# Machine-learning estimates for materials that may not exist

Compound, Space group, Case, Functional, Remark, Result
HfZr3C3N, "P4332, #212", -, ML-r2SCAN, -, rigidity modulus 186 GPa
amorphous SiO2/HfO2 stack with an oxide layer whose cations are 75% lutetium and 25% tellurium, -, -, ML-r2SCAN, a learned potential made the glass; this method failed a lab check; the HfO2 is largely crystalline, Vth shift -0.321 V
ZrO(NO3)2(001) surface, "P21, #4", -, ML-r²SCAN+rVV10, -, IP 8.82 eV
C2H8N6NiS2(11-1) surface, "P21/c, #14", -, ML-r²SCAN+rVV10, -, IP 5.05 eV
"crystalline Hf3W on a-HfO2, with 4.5 O/nm² at the interface", -, -, ML-r2SCAN, a learned potential made the glass, unrelaxed Wad 3.40 J m-2
Cu6I5Cl(10-12) surface, "P3m1, #156", -, ML-r²SCAN+rVV10, -, surface energy per unit area 0.20 J m-2
Na5Pr4Si4O16F, I-4, P on Si's site, ML-HSE06, further charges may be stable; 4f levels left out, acceptor ionization energy (1−/0) 5.66 eV
P63/mmc Os(0001) on C2/c Ta2O5(100), -, -, ML-r²SCAN+rVV10 with HSE06 band edges, this method failed a lab check, ΦBn 1.23 eV